Formula; Symmetry; Functional; Stiffness matrix element C44 [GPa]
Na₂GeCl₆; Fm3̄m; ML-r2SCAN+U+rVV10; 11.0
NbRuGa; Imma; ML-r²SCAN; 100.3